At the ML-r2SCAN level, the trigonal Cd₂Mg₈OS₉(101̄1) surface (space group P3m1, #156) shows a surface energy γ of 0.72 J m-2.

According to ML-r2SCAN, the tetragonal IrZrBa₂O₆(1 0 2) surface (space group P4/nmm, #129) has a surface energy γ of 1.41 J m-2.

According to ML-PBEsol, the (001) surface of NpAu4 (space group I4/m) has a surface energy γ of 1.24 J m-2.

According to ML-r2SCAN+rVV10, the monoclinic CuZnMg₄Y₂(3 1 0) surface (space group Cm, #8) has a surface energy γ of 1.18 J m-2.

According to ML-r2SCAN+rVV10, the cubic TiSnBa₂O₆(2 1 0) surface (space group Fm3̄m, #225) has a surface energy γ of 1.48 J m-2.

At the ML-r2SCAN+rVV10 level, the rhombohedral Mo₃O₂(101̄7) surface (space group R3̄m, #166) shows a surface energy γ of 2.23 J m-2.

According to ML-rev-vdW-DF2, the (0001) facet of hexagonal niobium diarsenide (NbAs₂) (space group P6₃/mmc, #194) has a surface energy γ of 1.19 J m-2.

At the ML-r2SCAN level, the (112̄0) facet of rhombohedral (HXe)(CN) (space group R3m, #160) shows a surface energy γ of 0.04 J m-2.